Values estimated by a neural network for materials that may not exist (not first-principles results):

amorphous Sb25As11Ge23Sn41 by ML-r²SCAN+rVV10 (remark: a learned potential made the glass) => ΔE<sub>f</sub> 0.12 eV atom⁻¹
amorphous zirconium aluminum zinc oxynitride (Al/(Zr+Al+Zn) = 0.33, Zn/(Zr+Al+Zn) = 0.12, N/(N+O) = 0.06) by ML-r²SCAN+rVV10 (remark: a learned potential made the glass) => ΔE<sub>f</sub> -3.21 eV atom⁻¹